Crystal & Method & Remark & Effective work function [eV] \\
\hline
Nb$_{3}$Sc–a-SiO$_{2}$ interface & ML-r2SCAN & a learned potential made the glass; this method failed a lab check & 3.55 \\
BiHf–a-ZrO$_{2}$ interface & ML-r2SCAN & a learned potential made the glass; this method failed a lab check & 3.67 \\
RhCr–a-HfO$_{2}$ interface & ML-r2SCAN & a learned potential made the glass; this method failed a lab check & 4.26 \\
crystalline IrAlN$_{2}$–a-HfO$_{2}$ interface & ML-r2SCAN & a learned potential made the glass; this method failed a lab check & 4.30 \\
crystalline MoPbN$_{2}$–a-Al$_{2}$O$_{3}$ interface & ML-r2SCAN & a learned potential made the glass; this method failed a lab check & 4.04 \\
CoOs–a-ZrO$_{2}$ interface, with 2 O/nm² at the interface & ML-r2SCAN & a learned potential made the glass; this method failed a lab check & 4.67 \\
Sr3Fe on amorphous SiO2 & ML-r2SCAN & a learned potential made the glass; this method failed a lab check & 2.90 \\
GaPt on amorphous HfSiO4 & ML-r2SCAN & a learned potential made the glass; this method failed a lab check & 4.50 \\
largely disordered La$_{3}$Cr–a-HfO$_{2}$ interface & ML-r2SCAN & a learned potential made the glass; this method failed a lab check & 3.32 \\
InAl on amorphous HfO2 & ML-r2SCAN & a learned potential made the glass; this method failed a lab check & 3.64 \\
LaV–a-HfO$_{2}$ interface & ML-r2SCAN & a learned potential made the glass; this method failed a lab check & 3.30 \\
Au3W on amorphous Al2O3 & ML-r2SCAN & a learned potential made the glass; this method failed a lab check & 4.72 \\
Ba3Si on amorphous Al2O3 with 2 O/nm² between them & ML-r2SCAN & a learned potential made the glass; this method failed a lab check & 3.09 \\
Os$_{3}$Zr–a-SiO$_{2}$ interface & ML-r2SCAN & a learned potential made the glass; this method failed a lab check & 3.98 \\
crystalline Ti$_{3}$TaN$_{4}$–a-HfO$_{2}$ interface, with 4.5 O/nm² at the interface & ML-r2SCAN & a learned potential made the glass; this method failed a lab check & 4.93 \\
crystalline BiPbN$_{2}$–a-Al$_{2}$O$_{3}$ interface & ML-r2SCAN & a learned potential made the glass; this method failed a lab check & 4.14 \\
Ta$_{3}$Pt–a-Al$_{2}$O$_{3}$ interface, with 4.5 O/nm² at the interface & ML-r2SCAN & a learned potential made the glass; this method failed a lab check & 4.22 \\
BaNb–a-Al$_{2}$O$_{3}$ interface & ML-r2SCAN & a learned potential made the glass; this method failed a lab check & 3.24 \\
crystalline VN–a-HfO$_{2}$ interface & ML-r2SCAN & a learned potential made the glass; this method failed a lab check & 4.07 \\
Nb$_{3}$Sb–a-Al$_{2}$O$_{3}$ interface & ML-r2SCAN & a learned potential made the glass; this method failed a lab check & 4.13 \\
largely disordered Rh$_{3}$Cu–a-Al$_{2}$O$_{3}$ interface, with 7 O/nm² at the interface & ML-r2SCAN & a learned potential made the glass; this method failed a lab check & 6.26 \\
GaZr–a-Al$_{2}$O$_{3}$ interface & ML-r2SCAN & a learned potential made the glass; this method failed a lab check & 3.82 \\
Cd$_{3}$Mg–a-SiO$_{2}$ interface & ML-r2SCAN & a learned potential made the glass; this method failed a lab check & 3.63 \\
crystalline W$_{3}$Rh–a-HfO$_{2}$ interface & ML-r2SCAN & a learned potential made the glass; this method failed a lab check & 4.16 \\
OsZr on amorphous HfO2 & ML-r2SCAN & a learned potential made the glass; this method failed a lab check & 3.60 \\
CdNi–a-ZrO$_{2}$ interface & ML-r2SCAN & a learned potential made the glass; this method failed a lab check & 3.89 \\
Mo3Ti on amorphous HfO2 & ML-r2SCAN & a learned potential made the glass; this method failed a lab check & 3.78 \\
largely disordered W$_{3}$La–a-ZrO$_{2}$ interface, with 4.5 O/nm² at the interface & ML-r2SCAN & a learned potential made the glass; this method failed a lab check & 3.53 \\
crystalline FeN on amorphous ZrO2 with 7 O/nm² between them & ML-r2SCAN & a learned potential made the glass; this method failed a lab check & 5.09 \\
InTa–a-SiO$_{2}$ interface & ML-r2SCAN & a learned potential made the glass; this method failed a lab check & 4.16 \\
crystalline ZrTaN2 on amorphous HfO2 with 4.5 O/nm² between them & ML-r2SCAN & a learned potential made the glass; this method failed a lab check & 4.29 \\
crystalline Hf$_{3}$TiN$_{4}$–a-Al$_{2}$O$_{3}$ interface, with 7 O/nm² at the interface & ML-r2SCAN & a learned potential made the glass; this method failed a lab check & 4.88 \\